Approximate values: calculated results with some random noise added.

Within the approximate HSE06 approximation, the (-1/-2) defect level above the top of the valence band for C on N's site next to Mg on Al's site in wurtzite AlN (P63mc) takes the value 3.15 eV.
With the approximate HSE06 functional, the (0/-2) defect level above the top of the valence band for the carbon–vacancy complex (C(B)–V(N)) in h-boron nitride (remark: C_B–v_N can rearrange into a lower defect) works out to about 4.01 eV.
The approximate PBE0 number for the (+1/0) defect level above the top of the valence band of the magnesium–magnesium complex (Mg(Al)–Mg(Al)) in θ-alumina is 1.24 eV.
The entry for the yttrium–vacancy complex (Y(Al)–V(Al)) in wurtzite aluminum nitride (remark: Y_Al–v_Al can rearrange into a lower defect) records the approximate PBE0 (0/-1) defect level above the top of the valence band as 2.30 eV.
This section concerns magnesium replacing hafnium (Mg(Hf)) in monoclinic ordered Hf₀.₅Zr₀.₅O₂ (Pc, atomically ordered alloy), whose (-1/-2) defect level above the top of the valence band in approximate HSE06 is 0.9 eV.
For reference, the approximate HSE06 (+1/-1) defect level above the top of the valence band for Hf on Ge's site next to interstitial H in α-quartz GeO2 (P3121) (remark: the host may rearrange around Hf_Ge–H_i(-1)) is about 5.4 eV.
The (+1/0) defect level above the top of the valence band obtained with approximate PBE0 for the aluminum–magnesium complex (Al(In)–Mg(In)) in bixbyite indium oxide (Ia3̄) (remark: the host may rearrange around Al_In–Mg_In(+1)) is 1.42 eV.
Property: (+1/-1) defect level above the top of the valence band; system: arsenic replacing tellurium (As(Te)) in zinc-blende cadmium telluride (F4̄3m) (remark: the host may rearrange around As_Te(+1)); approximate HSE06 value: about 0.37 eV.
